Rough figures, taken from calculations and perturbed at random

Q: What does approximate HSE give for the (Be_Ga–Mg_Ga) defect complex in wurtzite GaN (space group P63mc, #186) (remark: the host may rearrange around Be_Ga–Mg_Ga(+1))?
A: The E_b for (Be_Ga-Mg_Ga)• from Be_Ga× + Mg_Ga× + h⁺ (> 0 is attractive) is 0.68 eV.

Task: estimate the approximate HSE result for the (C_O–Nb_Hf) defect complex in monoclinic HfO2 (space group P21/c, #14).
Answer: E(+2/−1) - E_VBM 2.39 eV